Estimates for ideal, clean interfaces

WB(001) grown on Yb3Si5(10-11) by ML-predicted r2SCAN+rVV10 -> separation work 2.47 J/m²
ZrSi2(001) grown on Tc(10-10) by ML-predicted r2SCAN+rVV10 -> separation work 3.89 J/m²
Cu6Sn5(100) grown on tetragonal MoO2(001) by ML-predicted r2SCAN+rVV10 -> separation work 1.26 J/m²
Cu(100) grown on RbSmO2(0001) by ML-predicted r2SCAN+rVV10 (remark: this method failed a lab check: work of separation) -> separation work 0.42 J/m²
HoHg(111) grown on TbZn(111) by ML-predicted r2SCAN+rVV10 -> separation work 2.89 J/m²
Pd(111) on NaF(110) (rock salt structure) by ML-predicted r2SCAN+rVV10 (remark: this method failed a lab check: a work of adhesion's change between two substrates) -> ideal work of separation (W_sep) 0.63 J/m²
CuCrO2(11-20) grown on Ag2O3(110) by ML-predicted r2SCAN+rVV10 -> separation work 2.06 J/m²
InP(111)B grown on RbLaS2(0001) by ML-predicted r2SCAN+rVV10 -> separation work 0.49 J/m²